LaVO4 (space group I41/a), V on O's site / an ML model of the study of a defect (r²SCAN, against HSE06's band edges) (remark: further charges may be stable) / E_form (mid-gap Fermi level, growth conditions favoring the defect): 1.28 eV
Pt9Zn26Pa3Sr2 (space group P42/mmc) / ML-DFT (r2SCAN) / bulk elastic modulus: 115 GPa
Pd4Ba3Sb4 (space group C2/m) / ML-hybrid DFT (HSE06) / estimated band gap: 0.00 eV
Sn4GaLi6SrN9 (space group P1) / ML-hybrid DFT (HSE06) / estimated band gap: 2.39 eV
ScZr7C2N3 (space group R-3m), (10-14)-oriented surface / ML-DFT-PBEsol / surface energy: 1.95 J/m2
CdZrN2 (space group P3m1), (11-20) surface / ML-DFT (r2SCAN) / surface energy: 1.39 J/m2
a-Al2O3 covered by largely disordered CuNb / ML-DFT (r2SCAN) (remark: a learned potential made the glass; this method failed a lab check) / eWF: 3.96 eV
Pd6Sc5Y (space group Cmcm) / ML-DFT (r2SCAN) / ħω_p (r²SCAN): 5.40 eV